# Properties predicted by machine learning for real and hypothetical materials (not first-principles results)

With ML-r2SCAN, we obtain for the (H_N + N_H) defect complex in NH₄NO₃ (P-42₁m) (charge: 0) a total energy change on exchanging the positions of two nearby atoms of 0.9 eV.